# Predictions of a model fitted to DFT

According to ML-DFT-r2SCAN, a (001)-oriented Hf$_2$Li$_6$O$_7$ surface [C2/c] (from the bulk band edges) has an ionization energy of 5.20 eV.
According to ML-DFT-HSE06, a (102)-oriented silver gallium selenide surface [I$\bar{4}$2d] (from the bulk band edges) has an ionization energy of 6.00 eV.
At the ML-DFT-r2SCAN level, a (001)-oriented C$_2$La$_2$N$_4$Se surface [C2/c] (from the bulk band edges) shows an ionization energy of 5.53 eV.
At the ML-DFT-HSE06 level, a (101)-oriented Bi$_2$K$_2$Pd surface [Cmcm] (from the bulk band edges) shows an ionization energy of 3.26 eV.
According to ML-DFT-HSE06, the (10-1) surface of Be4Zn2TeSe7 [C2] (from the bulk band edges) has an ionization energy of 5.80 eV.
At the ML-DFT-HSE06 level, a (110)-oriented O$_4$TaTi surface [C2/m] (from the bulk band edges) shows an ionization energy of 4.99 eV.
At the ML-DFT-HSE06 level, a (010)-oriented strontium digermanide surface [Pnma] (from the bulk band edges) shows an ionization energy of 3.91 eV.
According to ML-r²SCAN+U, a (11$\bar{2}$0)-oriented Fe$_3$MoO$_6$ surface [R$\bar{3}$] (from the bulk band edges) has an ionization energy of 5.33 eV.